Estimates for ideal, clean interfaces

Formula & Functional & Remark & Work per unit area to separate the interface into two free surfaces [J m-2] \\
\hline
Fm-3m Co$_2$FeSi(110)/R3m MoS$_2$(0001) & ML-estimated r²SCAN+rVV10 & this method failed a lab check: work of separation & 1.01 \\